Learned estimates of DFT results for known or invented materials:

Formula & Symmetry & Functional & 589 nm refractive index \\
\hline
BiF3 & P-3c1 & ML-r2SCAN shifted to the HSE06 gap & 1.9 \\
Ce2O2Se & I4/mmm & ML-r2SCAN shifted to the HSE06 gap & 2.4 \\
SrMn4Be3F24 & No. 2 & ML-r2SCAN+U shifted to the HSE06 gap & 1.6 \\
AcAu3Cl12 & No. 167 & ML-r2SCAN shifted to the HSE06 gap & 2.1 \\
H33C34IN2O5 & No. 5 & ML-r2SCAN+rVV10 shifted to the HSE06 gap & 1.8 \\
alpha-CdCrO4 & - & ML-r2SCAN shifted to the HSE06 gap & 2.2 \\
Bi3WTe7 & No. 5 & ML-r2SCAN+U shifted to the HSE06 gap & 4.7 \\
(S6H4O2)(S6I2F4) & No. 2 & ML-r2SCAN+rVV10 shifted to the HSE06 gap & 2.3 \\
Zn2(OH)3Cl & No. 62 & ML-r2SCAN shifted to the HSE06 gap & 1.7 \\
CaCr2O(MnO4)2 & No. 1 & ML-r2SCAN+U shifted to the HSE06 gap & 2.8 \\
CsSnCl4 & No. 15 & ML-r2SCAN+U shifted to the HSE06 gap & 1.9 \\
Ca2Y6MgPd3O18 & No. 148 & ML-r2SCAN+U shifted to the HSE06 gap & 2.3 \\
PdF4 & P1 & ML-r2SCAN+U+rVV10 shifted to the HSE06 gap & 2.2 \\
PbP7 & No. 14 & ML-r2SCAN shifted to the HSE06 gap & 4.2 \\
RbLiY3SbO5 & No. 1 & ML-r2SCAN shifted to the HSE06 gap & 2.5 \\
Ge5Pt3Se4S4O3 & No. 3 & ML-r2SCAN+rVV10 shifted to the HSE06 gap & 3.2 \\
C28H28CuNb2O8 & P-1 & ML-r2SCAN+rVV10 shifted to the HSE06 gap & 1.9 \\
BiMnW2O8 & P-1 & ML-r2SCAN shifted to the HSE06 gap & 2.5 \\
BaFe6P6PbO26 & No. 11 & ML-r2SCAN+U shifted to the HSE06 gap & 1.9 \\
C13H20BNO2 & P-1 & ML-r2SCAN+rVV10 shifted to the HSE06 gap & 1.7 \\
CdHg2Sb3Br7Cl14 & Cc & ML-r2SCAN+rVV10 shifted to the HSE06 gap & 2.1 \\
Li3LaV2Se6 & No. 1 & ML-r2SCAN shifted to the HSE06 gap & 2.7 \\
CaZrTe3O10 & No. 62 & ML-r2SCAN shifted to the HSE06 gap & 2.1 \\
FrRbTlSb & No. 44 & ML-r2SCAN shifted to the HSE06 gap + SOC & 2.7 \\
BiNOF6 & No. 2 & ML-r2SCAN+rVV10 shifted to the HSE06 gap & 1.6 \\
C16H32Sc2O9 & No. 197 & ML-r2SCAN+rVV10 shifted to the HSE06 gap & 1.6 \\
Rh2SeOBr2 & No. 8 & ML-r2SCAN+rVV10 shifted to the HSE06 gap & 3.5 \\
(NH4)2TiF5 & No. 62 & ML-r2SCAN+U shifted to the HSE06 gap & 1.5 \\
In2HfCl11 & No. 72 & ML-r2SCAN shifted to the HSE06 gap & 1.8 \\
K2Ba4CeI8N2 & No. 2 & ML-r2SCAN+rVV10 shifted to the HSE06 gap & 2.1 \\
PON3F2 & P-1 & ML-r2SCAN+rVV10 shifted to the HSE06 gap & 1.6 \\
AsH & C2/m & ML-r2SCAN+rVV10 shifted to the HSE06 gap & 2.9 \\